Surrogate-model predictions

HfO2 in Pca21, In on Hf's site next to interstitial Cr by ML-predicted DFT-HSE06 → binding energy of the complex for In_Hf⁻¹ + Crᵢ⁻³ ⇌ (In_Hf-Crᵢ)⁻⁴ (positive = bound) 0.03 eV
α-quartz germania in P3₁21, magnesium substitutional on germanium neighboring a sodium interstitial defect by ML-DFT-HSE06 → binding energy of the complex for Mg_Ge⁻² + Naᵢ⁺¹ ⇌ (Mg_Ge-Naᵢ)⁻¹ (positive = bound) 2.09 eV
α-aluminum oxide in R3̄c, nitrogen substitutional on oxygen neighboring a sulfur substitutional on oxygen by estimated DFT-HSE06 → binding energy of the complex for N_O⁺² + S_O⁺² ⇌ (N_O-S_O)⁺⁴ (positive = bound) 1.02 eV
carbon (C) in Fd3̄m, potassium interstitial defect neighboring a nitrogen interstitial defect by ML-predicted DFT-HSE06 → binding energy of the complex for p-type limit, E_F = E_v (positive = bound) -0.21 eV
InGaZnO4 in P2/m, Ga on Zn's site next to Mg on Zn's site, an ordered alloy by estimated DFT-HSE06 → binding energy of the complex for neutral defects (positive = bound) 0 eV
β-Ga2O3 in C2/m, Cd on Ga's site next to S on O's site by surrogate DFT-HSE06 → binding energy of the complex for Cd_Ga⁻¹ + S_O⁺² ⇌ (Cd_Ga-S_O)⁺¹ (positive = bound) 1.02 eV
α-quartz silicon dioxide in P3₂21, fluorine substitutional on oxygen neighboring a native oxygen interstitial by ML-predicted DFT-HSE06 → binding energy of the complex for n-type limit, E_F = E_c (positive = bound) 0.29 eV
c-silicon, hafnium–vacancy pair by surrogate DFT-HSE06 → binding energy of the complex for n-type limit, E_F = E_c (positive = bound) 1.88 eV
monoclinic zirconium dioxide, calcium substitutional on zirconium neighboring a molybdenum substitutional on zirconium by ML-predicted DFT-HSE06 → binding energy of the complex for Ca_Zr⁻² + Mo_Zr⁺² ⇌ (Ca_Zr-Mo_Zr)⁰ (positive = bound) 1.06 eV
β-silicon nitride, manganese interstitial defect neighboring a sodium interstitial defect by ML-estimated DFT-HSE06 → binding energy of the complex for neutral defects (positive = bound) 1.58 eV
4H-silicon carbide, platinum substitutional on carbon neighboring a copper interstitial defect by ML-DFT-HSE06 → binding energy of the complex for Pt_C⁻¹ + Cuᵢ⁰ ⇌ (Pt_C-Cuᵢ)⁻¹ (positive = bound) 1.72 eV
2H-molybdenum disulphide in P6₃/mmc, selenium substitutional on sulfur neighboring a strontium substitutional on molybdenum by surrogate DFT-HSE06 → binding energy of the complex for Se_S⁰ + Sr_Mo⁻² ⇌ (Se_S-Sr_Mo)⁻² (positive = bound) -0.08 eV
HfSiO4 in I41/amd, Ti on Si's site next to Zn on Hf's site by ML-estimated DFT-HSE06 → binding energy of the complex for Ti_Si⁰ + Zn_Hf⁰ ⇌ (Ti_Si-Zn_Hf)⁰ (positive = bound) 0.61 eV
hexagonal gallium(III) nitride, arsenic substitutional on nitrogen neighboring an yttrium substitutional on gallium by estimated DFT-HSE06 → binding energy of the complex for n-type limit, E_F = E_c (positive = bound) -0.37 eV
wurtzite beryllia, carbon substitutional on oxygen neighboring a beryllium vacancy defect by estimated DFT-HSE06 → binding energy of the complex for neutral defects (positive = bound) 5.83 eV
rock-salt magnesia, tin substitutional on magnesium neighboring a hydrogen interstitial defect by ML-estimated DFT-HSE06 → binding energy of the complex for Sn_Mg⁰ + Hᵢ⁺¹ ⇌ (Sn_Mg-Hᵢ)⁺¹ (positive = bound) 1.4 eV
wurtzite AlN in P63mc, Br on N's site next to Si on Al's site by ML-predicted DFT-HSE06 → binding energy of the complex for n-type limit, E_F = E_c (positive = bound) 1.52 eV
diamond-cubic germanium in Fd3̄m, carbon interstitial defect neighboring a native germanium interstitial by ML-predicted DFT-HSE06 → binding energy of the complex for neutral defects (positive = bound) 2.13 eV
2H-tungsten diselenide in P6₃/mmc, sodium substitutional on tungsten neighboring a strontium substitutional on tungsten by ML-estimated DFT-HSE06 → binding energy of the complex for E_F = E_v + E_g/2 (positive = bound) 1.97 eV
zinc-blende Si₀.₅Ge₀.₅, selenium substitutional on silicon neighboring a potassium interstitial defect, ordered alloy phase by estimated DFT-HSE06 → binding energy of the complex for neutral defects (positive = bound) 0.46 eV
c-boron nitride, iodine substitutional on nitrogen neighboring a manganese interstitial defect by surrogate DFT-HSE06 → binding energy of the complex for I_N⁺¹ + Mnᵢ⁰ ⇌ (I_N-Mnᵢ)⁺¹ (positive = bound) 1.96 eV
rutile stannic oxide in P4₂/mnm, tin vacancy defect neighboring a nickel interstitial defect by ML-estimated DFT-HSE06 → binding energy of the complex for p-type limit, E_F = E_v (positive = bound) 2.57 eV
bixbyite In2O3 in Ia-3, Se on O's site next to Se on O's site by ML-DFT-HSE06 → binding energy of the complex for neutral defects (positive = bound) 0.3 eV